Estimates for ideal, clean interfaces

* PtS(101)/TaON(100) interface: estimated r²SCAN+rVV10 interface separation energy 0.8 J m-2
* CrB₄(100)/TiTe₂(0001) interface: estimated r²SCAN+rVV10 interface separation energy 1.9 J m-2
* I4/mcm Ta2Ni(101) on R-3m Ba2PCl(0001): estimated r²SCAN+rVV10 (remark: this method failed a lab check: work of separation) interface separation energy 0.8 J m-2
* TiW(100) [bcc (100)]/FePd(001) interface: estimated r²SCAN+rVV10 interface separation energy 5.6 J m-2
* IrO₂(110)/InAs(100) interface: estimated r²SCAN+rVV10 (remark: this method failed a lab check: work of separation) interface separation energy 2.1 J m-2
* I4/mmm Pt2Si(100) on I4/mmm Rb2HgO2(001): estimated r²SCAN+rVV10 (remark: this method failed a lab check: work of separation) interface separation energy 0.4 J m-2
* V(110)/KErS₂(101̄4) interface: estimated r²SCAN+rVV10 (remark: this method failed a lab check: work of separation) interface separation energy 1.6 J m-2
* Zr₃Te(110)/Co₂FeSi(110) interface: estimated r²SCAN+rVV10 interface separation energy 4.1 J m-2
* Mo₃Ge(110)/YCu₅(101̄0) interface: estimated r²SCAN+rVV10 interface separation energy 3.7 J m-2
* MgPd(100)/Ni₃Ge(110) interface: estimated r²SCAN+rVV10 interface separation energy 3.3 J m-2
* Pm-3m Ni3Ge(100) on Pnma TiSi(110): estimated r²SCAN+rVV10 interface separation energy 4.8 J m-2
* MgSiN₂(100)–CoAl(110) interface: estimated r²SCAN+rVV10 (remark: this method failed its lab check) work of interfacial separation per unit area 2.2 J m-2
* F-43m CdSe(110) on Fm-3m LiCl(100): estimated r²SCAN+rVV10 interface separation energy 0.2 J m-2
* Cs(110)/Ca₃BiN(110) interface: estimated r²SCAN+rVV10 (remark: this method failed a lab check: work of separation) interface separation energy 0.3 J m-2
* HfSiS(001)/Cu(100) interface: estimated r²SCAN+rVV10 interface separation energy 1.4 J m-2
* TiAl₃(001)/HoRh(100) interface: estimated r²SCAN+rVV10 interface separation energy 4.3 J m-2